C13H9ClN2O2S (space group P-1), missing O atom / ML-DD-RSH-CAM (remark: further charges may be stable) / charge-state transition level (+/0) referenced to the VBM 0.69 eV
Be2Sn2As3P (space group C2), Sb at the Sn position / ML-DD-RSH-CAM (remark: further charges may be stable) / charge-state transition level (+/0) referenced to the VBM 1.12 eV
rubidium cadmium chloride (space group Pnma), Er at the Cd position / ML-r2SCAN+rVV10 with HSE06 band edges (remark: further charges may be stable; 4f levels left out) / charge-state transition level (+/0) referenced to the VBM 4.14 eV
RbTh2P3 (space group P-3m1), P vacancy / ML-DFT-HSE06 (remark: further charges may be stable) / charge-state transition level (+/0) referenced to the VBM 1.43 eV
germanium nitride (space group Fd-3m), interstitial N / ML-DFT-HSE06 (remark: further charges may be stable) / charge-state transition level (+/0) referenced to the VBM 1.69 eV
BiNb7O19 (space group P-6c2), O vacancy / ML-DD-RSH-CAM (remark: further charges may be stable) / charge-state transition level (+/0) referenced to the VBM 3.94 eV
Li3BP2O8 (space group C2/c), F at the O position / ML-r2SCAN+rVV10 with HSE06 band edges (remark: further charges may be stable) / charge-state transition level (+/0) referenced to the VBM 4.76 eV
YScO2S (space group P21/m), F on S's site / ML-DFT-HSE06 (remark: further charges may be stable) / charge-state transition level (+/0) referenced to the VBM 3.42 eV